compound, space group, theory, least unscreened plasma energy over polarisations [eV]
Ca4PTe2Se, P2/m, ML-r2SCAN, 1.7
SrTi₂Ta₂O₆, #123, ML-r2SCAN+U, 1.0
HfTeSe, #12, ML-r2SCAN+rVV10, 0.6
BaCd3In4Rh2, P-6m2, ML-r2SCAN, 3.3
Ta₄Si, #63, ML-r2SCAN, 2.6
Sc₃Zr₄In, #18, ML-r2SCAN, 1.6
K3Cl, P4/mmm, ML-r2SCAN+rVV10, 1.4
Ba₂Mg₃Ir₂, #12, ML-r2SCAN, 2.5
Y₃Rh₂Ca₃, #63, ML-r2SCAN, 2.0
ZrSc₄Ti₆Cu, #95, ML-r2SCAN, 1.6
SrGa₂Au₉, #166, ML-r2SCAN, 4.1
Nd₄TiCrPt₁₀, #12, ML-r2SCAN, 2.1
Mn₂Co₄Ga, #2, ML-r2SCAN, 3.6
Sr4Ga16Ni7RuAu4, P3m1, ML-r2SCAN, 1.7
ScV₅, #65, ML-r2SCAN, 2.3
TiSi₅S₆, #12, ML-r2SCAN, 1.0
Sr₃Cu₂Si₂Ag₂Ge₂, #71, ML-r2SCAN, 2.5
Ti₈CoCu₃, #123, ML-r2SCAN, 2.1
Ba₆As₂OC, #123, ML-r2SCAN, 1.0
HfZnMn₂, #123, ML-r2SCAN, 3.2
Ca₂Rh₄GaAl₃, #115, ML-r2SCAN, 3.0
LaMg5Rh2, Immm, ML-r2SCAN, 4.1
BaSrCu₁₀, #47, ML-r2SCAN, 3.7
YbMnSc₃, #62, ML-r2SCAN+U, 1.1
Ba₅Ti₆V₃Cu₃S₁₀, #20, ML-r2SCAN, 0.6
Cs₂KSi₄Ni₁₂As₂, #189, ML-r2SCAN, 1.1
YRhAs₂, #63, ML-r2SCAN, 2.6
BaMo4Ga4, I4/m, ML-r2SCAN, 2.1
ZrPd₅Ru₂, #40, ML-r2SCAN, 2.9
Sc2ZrAuCu2In3, Amm2, ML-r2SCAN, 1.9
Ca₃Ni₄Zn₂, #12, ML-r2SCAN, 2.9
Ba₃Si₈Sn₂Au₄, #8, ML-r2SCAN, 1.1